Estimated by a model fitted to DFT

monoclinic HfO2 (P2_1/c), substitutional S on the O site adjacent to a Fe interstitial / surrogate DFT-HSE06 / pairing energy for S(O)^0 + Fe(i)^2+ ⇌ (S(O)-Fe(i))^2+ (positive means attraction) 0.68 eV
diamond cubic Si (Fd-3m), substitutional Sb atom adjacent to a Cr interstitial / ML-estimated DFT-HSE06 / pairing energy for neutral pair from neutral constituents (positive means attraction) 0.08 eV